# Approximate values from a learned model for possibly hypothetical materials

ScZr6N (space group Pccm) was studied in ML-DFT (PBEsol), where its estimated band gap equals 0.00 eV. Within ML-RPBE, the (101) Mg3Ni7As4 surface (space group C2/m, monoclinic) is found to have an adsorption energy of H by RPBE of -0.45 eV.